# ML estimates (not calculations)

- Rb3ReO5 in P-1, triclinic: ML-r2SCAN meta-GGA valence-band hole effective mass 24.9 m₀
- lanthanum cobaltate (140) surface in Pnma, orthorhombic: ML-r2SCAN meta-GGA E_vac − E_VBM 5.25 eV